ML estimates for known or invented materials (not simulated directly)

Calculations on a Te substitutional on As in tetragonal MgSiAs2 (magnesium silicon arsenide) (space group I-42d) (defect formation energy minimized over growth conditions) with ML-r2SCAN with HSE06 band edges (remark: further charges may be stable) yield a formation energy with Fermi level in mid gap of 1.15 eV.
With ML-r2SCAN+rVV10 with HSE06 band edges, we obtain for a film of Nb(110) on ZnWO4(010) an electron barrier of 0.42 eV.
With ML-HSE06 + spin-orbit coupling, we obtain for Ga0.125In0.875As/Al0.5625In0.4375As on In0.375Al0.625As(001) (remark: this method failed a lab check) an electron barrier from the first layer into the second of 0.78 eV.
Calculations on the (100) surface of Mo2GaGeSi2 (space group C2) with ML-r²SCAN yield a surface energy of 1.97 J/m2.
Calculations on interstitial H in Nb2Se9 (space group P-1) with ML-r2SCAN+rVV10 with HSE06 band edges (remark: further charges may be stable) yield a transition level above valence band (0/-1) of 0.59 eV.
With ML-r²SCAN, we obtain for monoclinic Y2SnZrO5N (space group P21) a bulk modulus of 144 GPa.
Calculations on P63mc CdBr2(0001) [4H polytype] on Pnma Tl2BeF4(100) with ML-r2SCAN+rVV10 with HSE06 band edges yield a valence offset (film less substrate) of -0.83 eV.
With ML-r²SCAN, we obtain for a dilute Ga impurity in Nb (niobium) a heat of solution from its element of -0.79 eV.
With ML-r²SCAN, we obtain for glassy Nb–La–Pb–O (21.5 at.% Nb, 7.1 at.% La, 3.5 at.% Pb and 67.9 at.% O) (remark: a learned potential made the glass) a static dielectric constant of 23.3.
With ML-r2SCAN+rVV10, we obtain for MoCoTeO6 in bilayer form (remark: this method failed a lab check) a work of separation of 0.543 J/m².
Calculations on amorphous Al36Zr35Hf21Mg8 oxide with ML-r2SCAN+rVV10 (remark: a learned potential made the glass) yield a formation energy of -3.49 eV/atom.
Calculations on the (111) cubic ZrTiSnN4 surface (space group Fd-3m) with ML-RPBE yield an adsorption energy of O by RPBE of 0.71 eV.